Estimated by a model fitted to DFT

| compound | symmetry | case | functional | migration barrier [eV] |
|---|---|---|---|---|
| zinc sulfide | No. 216 | vacancy-mediated Ni diffusion on the Zn sublattice, zinc-blende, 3- charge state | ML-predicted r²SCAN | 1.24 |
| YAG | No. 230 | Ge_i migration, garnet, 4+ charge state | ML-estimated r²SCAN | 1.28 |
| LiTaO3 | R3c | La migration by the interstitial mechanism, rhombohedral, charge +3 | surrogate HSE | 3.07 |
| zirconium nitride | No. 225 | vacancy-mediated Sn diffusion on the N sublattice, rock-salt | ML-r²SCAN | 4.31 |
| Al2O3 | R-3c | Ru migration by the interstitial mechanism, corundum, charge 0 | ML-r²SCAN | 2.28 |
| carbon | No. 227 | Ag_i migration, diamond-cubic, 1+ charge state | surrogate r²SCAN | 3.93 |
| magnesium oxide | - | Cl_i migration, 1- charge state | ML-r²SCAN | 1.44 |
| germanium dioxide | No. 136 | Cr_i migration, rutile, 3+ charge state | surrogate r²SCAN | 1.7 |
| cadmium telluride | - | Ar_i migration, neutral charge state | ML-estimated r²SCAN | 0.74 |
| indium oxide | No. 206 | Ru_i migration, bixbyite, neutral charge state | ML-HSE | 1.75 |
| hafnium silicate | No. 141 | Se_i migration, zircon-type, 2- charge state | ML-predicted HSE | 0.53 |
| tin dioxide | No. 136 | vacancy-mediated Si diffusion on the O sublattice, rutile, neutral charge state | ML-predicted r²SCAN | 2.59 |
| zirconia | No. 14 | Ru_i migration, monoclinic, 3+ charge state | ML-estimated r²SCAN | 3.21 |
| aluminum arsenide | - | vacancy-mediated Li diffusion on the Al sublattice, 5- charge state | ML-predicted r²SCAN | 1.71 |
| rhodium | - | vacancy-mediated As diffusion on the Rh sublattice | estimated r²SCAN | 1.4 |
| beryllium oxide | No. 186 | Ru_i migration, wurtzite, 1+ charge state | ML-HSE | 1.48 |
| silicon carbide | No. 186 | vacancy-mediated S diffusion on the Si sublattice, 4H, 2+ charge state | estimated HSE | 6.72 |
| gallium oxide | No. 12 | vacancy-mediated C diffusion on the O sublattice, β-phase, 2- charge state | surrogate r²SCAN | 3.47 |
| nickel disilicide | No. 225 | F_i migration, fluorite-type | estimated r²SCAN | 0.72 |
| hafnium oxide | No. 29 | Pd_i migration, polar orthorhombic, 4+ charge state | estimated r²SCAN | 2.96 |
| zinc telluride | - | vacancy-mediated Lu diffusion on the Zn sublattice, 1- charge state | ML-r²SCAN | 1.46 |
| aluminum nitride | - | Pd_i migration, 1+ charge state | ML-estimated HSE | 0.94 |
| lanthanum aluminate | No. 167 | Br_i migration, rhombohedral, 1+ charge state | surrogate HSE | 1.59 |
| disilicon dinitride oxide | No. 36 | S_i migration, orthorhombic, 2+ charge state | estimated r²SCAN | 0.94 |